Approximate values from a learned model for possibly hypothetical materials (not calculations).

With ML-r²SCAN+rVV10 with HSE06 band edges, we obtain for LuMg(100) [Pm-3m] on a GeO2(10-10) [P3_121] substrate (remark: this method failed a lab check) an electron barrier of 0.26 eV.